Estimates for ideal, clean interfaces

crystal	method	work of separation (WoS) [J m⁻²]
hexagonal Pt2B(0001)/anti-ThCr2Si2-type Gd2BiO2(103)	estimated r²SCAN+rVV10	2.2